Values estimated by a neural network for real and hypothetical materials (not first-principles results):

| formula | space group | case | functional | remark | result |
|---|---|---|---|---|---|
| HfSn on 4H-SiC(0001) | - | - | ML-DFT (r2SCAN) | - | interface energy E_int 1.36 J/m2 |
| VN2 | Fd-3m | - | ML-DFT (r2SCAN) | - | shear elastic modulus 40.2 GPa |
| CuBPoS₄ | P4₁22, #91 | (110) facet | ML-r2SCAN+rVV10 | - | surface formation energy 0.34 J/m2 |
| manganese iron silicide MnFeSi₂ | P2₁, #4 | (001) facet | ML-DFT (r2SCAN) | - | surface formation energy 1.95 J/m2 |
| gallium nitride GaN | P6₃mc, #186 | Be_Ga, in the growth that favours it most | ML-r2SCAN with HSE06 band edges | further charges may be stable | defect formation energy E^f for a mid-gap Fermi level 1.35 eV |
| Fm-3m HgF2(111) on P63/mmc MoS2(0001) | - | - | ML-r2SCAN+rVV10 | this method failed a lab check | work of separation (WoS) 0.42 J/m2 |
| InAlAs (In fraction 0.75)/Al₀.₃₁₂₅Ga₀.₆₈₇₅As₀.₂₅Sb₀.₇₅ on In₀.₄₃₇₅Ga₀.₅₆₂₅As(001) | - | - | ML-HSE06+SOC | this method failed a lab check | conduction band offset (second layer relative to the first layer) 0.75 eV |
| ZnGaON | Pca2₁, #29 | Cl_O | ML-r2SCAN with HSE06 band edges | further charges may be stable | charge-state transition level (+1/0) referenced to the VBM 2.67 eV |
| amorphous Si45Al27Sr21Y7 oxide | - | - | an ML model of a learned potential | - | density ρ 3.12 g cm⁻³ |
| La₅Ni₂Al intermetallic | I4/mcm, #140 | - | ML-DFT (r2SCAN) | - | shear elastic modulus 11.7 GPa |
| amorphous Mg₀.₄₅Al₀.₃₅Sc₀.₂O₁.₂₇₅ | - | - | ML-DFT (r2SCAN) | a learned potential made the glass | predicted bandgap energy with band tails included 3.86 eV |
| BaMgIrGa2 | P-4m2 | - | ML-hybrid DFT (HSE06) | - | predicted band-gap energy 0.00 eV |
| ScGeSF5 | P3m1 | - | ML-r2SCAN+rVV10 | - | predicted band-gap energy 3.46 eV |
| magnesium beryllium selenide Mg₃BeSe₄ | P-43m, #215 | (110) facet | an ML model of the study of adsorption in HSE06 (starting from r2SCAN+rVV10's structures) | - | hybrid-DFT (HSE06) adsorption energy for *O 1.05 eV |
| BaGe₂As₂ | P4₂mc, #105 | N_As, in the growth that favours it most | ML-r2SCAN+rVV10 with HSE06 band edges | further charges may be stable | defect formation energy E^f for a mid-gap Fermi level 1.80 eV |
| amorphous As₇₃Se₂₄Te₃ | - | - | ML-r2SCAN+D3 | a learned potential made the glass | ΔEf 0.07 eV atom⁻¹ |
| bcc Cr | - | dilute Ga dopant | ML-DFT (r2SCAN) | - | ΔH_sol (elemental solute reference) -0.15 eV |
| Au₂O(SeO₃)₂ | Pba2, #32 | Liᵢ | ML-hybrid DFT (HSE06) | further charges may be stable | charge-state transition level (+1/0) referenced to the VBM 2.34 eV |
| monolayer WS2 on NbS2 | - | - | ML-r2SCAN+rVV10 with HSE06 band edges | this method failed a lab check | Schottky barrier to the conduction band 1.98 eV |
| interface between Mn₃Hf and a-Al₂O₃ | - | - | ML-DFT (r2SCAN) | a learned potential made the glass; this method failed a lab check | effective workfunction Φ_eff 3.78 eV |
| rubidium palladium selenide Rb₂PdSe₂ | Immm, #71 | at 300 K | ML-r2SCAN+rVV10 | - | isotopically pure lattice thermal conductivity 2.47 W m-1 K-1 |
| amorphous Nb₀.₃₈In₀.₃₈Al₀.₂₄O₁.₈₈ | - | - | ML-r2SCAN+rVV10 | a learned potential made the glass | E 101 GPa |
| In₀.₇₅Al₀.₁₈₇₅Ga₀.₀₆₂₅P/InAlP (In fraction 0.6875) on InP(001) | - | - | ML-HSE06+SOC | this method failed a lab check | conduction band offset (second layer relative to the first layer) 0.18 eV |
| PtSi on GaSb(001) | - | - | ML-DFT (r2SCAN) | - | interface energy E_int 0.48 J/m2 |
| AlTaSiO₆ | P312, #149 | - | ML-hybrid DFT (HSE06) | - | formation enthalpy -2.89 eV atom⁻¹ |
| amorphous As₂₉Se₁₅Si₇Te₄₉ | - | - | ML-r2SCAN+D3 | a learned potential made the glass | predicted band gap Eg excluding band-tail states 1.17 eV |
| Sc-terminated ScB₂(0001) (aluminium diboride type)–Cu₃Au(111) interface | - | - | ML-r2SCAN+rVV10 | this method failed a lab check | interfacial cleavage energy 3.52 J/m2 |
| amorphous Sn75B17Fe8 oxynitride with 5% N | - | - | ML-DFT (r2SCAN) | a learned potential made the glass | static dielectric constant 14.0 |
| ZrRuSi on InGaAs₂(001) | - | - | ML-DFT (r2SCAN) | - | interface energy E_int 0.58 J/m2 |
| HPO3 | P-1 | C on O's site, in the growth that favours it most | ML-r2SCAN with HSE06 band edges | further charges may be stable | defect formation energy E^f for a mid-gap Fermi level 4.94 eV |
| NdAs₉Se₁₄ | R-3, #148 | - | ML-DFT (PBEsol) | - | formation enthalpy -0.25 eV atom⁻¹ |
| potassium rubidium zirconium selenide K₂Rb₂ZrSe₄ | C2/m, #12 | - | ML-DFT (r2SCAN) | - | effective mass of holes 1.52 mₑ |